Machine-learning estimates for materials that may not exist (not simulated directly):

Within ML-r2SCAN, amorphous SiO2/HfO2 with an oxide layer of 50% Eu and 50% Gd (remark: a learned potential made the glass; this method failed a lab check; the HfO2 is largely crystalline) is found to have a Vth change of -0.451 V.

Within ML-r2SCAN+rVV10, monoclinic ULa₂Rb₂Se₆ (C2/m) is found to have a bulk elastic modulus of 26.6 GPa.